Q: What does ML-r2SCAN+rVV10 with HSE06 band edges give for an Au substitutional on Cd in cubic MgCd₇Te₈ (F4̄3m) (under the most favorable growth conditions for the defect) (remark: further charges may be stable)?
A: The formation energy with Fermi level at valence band top (charge -1) is 1.54 eV.